Estimates for ideal, clean interfaces

α-Po(100)/α-Pt2Si(101) interface / ML-predicted r²SCAN+rVV10 / W_sep: 1.42 J/m²
hexagonal AlN(0001)A/hexagonal ZnO(10-10) interface / ML-predicted r²SCAN+rVV10 / W_sep: 3.02 J/m²
orthorhombic perovskite SrRuO3(010)/cubic VN(100) interface / ML-predicted r²SCAN+rVV10 / W_sep: 4.24 J/m²
tetragonal MoSi2(101)/cubic Nb3Sn(110) interface / ML-predicted r²SCAN+rVV10 / W_sep: 5.02 J/m²
orthorhombic Pd7Se4(010)/marcasite-type CuSe2(010) interface / ML-predicted r²SCAN+rVV10 / W_sep: 1.33 J/m²
enargite Cu3AsS4(010)/cubic ZrO2(111) interface / ML-predicted r²SCAN+rVV10 / W_sep: 0.66 J/m²
Fm-3m PtIn2(110) on Pm-3m KTaO3(110) / ML-predicted r²SCAN+rVV10 (remark: this method failed a lab check: work of separation) / W_sep: 0.83 J/m²
tetragonal NbAs(103)/α-W(110) interface / ML-predicted r²SCAN+rVV10 / W_sep: 3.63 J/m²